Nb₄FeSi (P4/mcc) was studied in ML-DFT (r2SCAN), where its room-temperature resistivity equals 129 μΩ cm.
Within ML-DFT (r2SCAN), Cr₂Ru₂N (R3̄m) is found to have a room-temperature resistivity of 24.1 μΩ cm.
Ti₃N₂ (R3̄m) was studied in ML-DFT (r2SCAN), where its room-temperature resistivity equals 37.1 μΩ cm.
NaV₂Ni₄Sb₂Pd₂ (Imma) was studied in ML-DFT (PBEsol), where its room-temperature resistivity equals 95 μΩ cm.
Within ML-PBEsol + SOC, YbSr (P4/mmm) is found to have a room-temperature resistivity of 22.4 μΩ cm.
Ni₅InP (P4/mmm) was studied in ML-DFT (r2SCAN), where its room-temperature resistivity equals 13.9 μΩ cm.
NiCuGe₂ (P3̄m1) was studied in ML-DFT (PBEsol), where its room-temperature resistivity equals 8.6 μΩ cm.
Within ML-DFT (PBEsol), SrFeNiSb₂ (I4̄m2) is found to have a room-temperature resistivity of 73 μΩ cm.